ML-r2SCAN+rVV10 with HSE06 band edges gives ML GaTe/Ag(111) (remark: this method failed a lab check) a Schottky barrier Φ_n of 0.42 eV. ML-r2SCAN+U gives KFe2Cr3O12 (space group P-1) a G of 22.6 GPa. ML-r2SCAN+rVV10 predicts that amorphous H43Si17N22C18 at 2.007 g/cm³ (remark: a learned potential made the glass) has a modulus of elasticity of 94 GPa. ML-HSE06 gives RbK2LiSc4O8 (space group R-3m, #166) an estimated electronic band gap of 5.26 eV.